Read every value below as a machine-learned estimate of what the stated method would give, not as a calculation or measurement. Some random noise has been added.

Question: For the Ag(111)-on-WSi2(001) (molybdenum disilicide structure) interface carrying O at 6.1 atoms per nm² (remark: this method has passed no lab check, and failed one on pairs that react), what is the relaxed work of separation (impurity left on the energetically preferred surface) in ML-estimated r2SCAN+rVV10? Answer: 1.32 J/m2.
Method: ML-estimated r²SCAN; property: segregation energy per dopant atom; structure: the Nb3Au2 (relaxed from COD 1510447)/SiGe(110) interface with a single Cr interstitial (remark: an idealized interface); value: -3.5 eV.
In ML-estimated HSE, the association energy for neutral defects (energy released on pairing) associated with carbon incorporated on the oxygen sublattice neighboring a hydrogen interstitial in C-type Y2O3 is 4.65 eV.
Result for the Pd(001)-on-Al2O3(11-20) (corundum structure) interface carrying 7.0e14 O atoms per square centimetre (remark: not checked against measurements), ML-estimated r²SCAN level, relaxed separation work: about 1.6 J/m2.
Within the ML-estimated r²SCAN approximation, the segregation energy per atom (most stable interface position minus a position inside the semiconductor) for a single Hf interstitial where V3Ge meets Si(111) (remark: an idealized interface) takes the value about -3.5 eV.
In ML-estimated HSE, the binding energy (positive if they attract) (between neutral defects) associated with the complex formed by the Na interstitial and a Ti vacancy in anatase titanium dioxide (I4$_1$/amd) is 5.0 eV.
We consider the vacancy-dopant cluster Sn2V in α-Ge with interstitial Hf attached, for which the ML-estimated HSE trap binding energy (last interstitial only, all species neutral, positive if trapped) is 2.2 eV.
With the ML-estimated HSE functional, the pairing energy (neutral defects, isolated defects minus complex) for W on Zn's site next to interstitial H in zinc-blende ZnS (F-43m) works out to about 2.6 eV.
Modelling a single Al atom replacing Si placed at the Hf3Ge2-on-Si(001) interface (remark: an idealized interface) with ML-estimated r²SCAN, one finds that the best-site segregation energy (interface minus semiconductor interior) is -1.6 eV.
The ML-estimated r²SCAN result for the segregation energy (dopant energy at the best interface site minus that inside the semiconductor) of the S_i defect in the interfacial region of BaSi/Ge(111) (remark: an idealized interface) is -2.8 eV.
We consider the Pb(001)/RhSi(110) (FeSi structure) interface after the addition of H at a coverage of 0.94 ML (remark: this method has passed no lab check, and failed one on pairs that react), for which the ML-estimated r2SCAN+rVV10 relaxed work of adhesion is 0.8 J/m2.
For the RuAl(110)/LaAlO3(10-14) (rhombohedral perovskite structure) junction incorporating 1.2e15 atoms/cm² of C (remark: this method failed a lab check: a work of adhesion's change between two substrates), the relaxed separation work at the ML-estimated r2SCAN+rVV10 level of theory is 1.0 J/m2.
As for Si containing the Cu interstitial attached to a vacancy whose nearest neighbours include three C, the interstitial detachment energy (cost of moving the added interstitial far from the cluster, all species neutral) with ML-estimated HSE comes out at 3.59 eV.
Result for Al at a site normally held by Si at the buried interface of HfMo2 (relaxed from COD 1522747)-covered SiGe(001) (remark: an idealized interface), ML-estimated r²SCAN level, dopant segregation energy (best interface site relative to the semiconductor interior, negative if the interface is preferred): -1.0 eV.
The ML-estimated r²SCAN separation energy per unit area (after relaxation, impurity kept on the side that minimizes the energy) for Pt(111) bonded to La-terminated La2SiO5(010) (X1 oxyorthosilicate structure) with a sheet density of 4.8e14 H atoms per cm² in between (remark: not checked against measurements) is about 1.0 J/m2.
Density functional theory with ML-estimated HSE puts the total binding energy (energy released on assembling the neutral cluster from isolated neutral defects) for a cluster of one Sn and one Se substituted next to a vacancy in diamond cubic Si (Fd-3m) at about 3.8 eV.
Question: For the V(110)/LaInO3(100) (orthorhombic perovskite structure) stack with O impurities at 4.3e14 cm⁻² between the layers (remark: not checked against measurements), what is the work of adhesion (energy per area to part the interface into relaxed surfaces, leaving the impurity where the energy is lower) in ML-estimated r²SCAN? Answer: 2.3 J/m2.
Result for the Ta–Ge complex (Ta_{i}–Ge_{La}) in rhombohedral lanthanum aluminium oxide (R-3c, rhombohedral), ML-estimated HSE level, association energy for neutral defects (energy cost of separating the pair): about 5.0 eV.
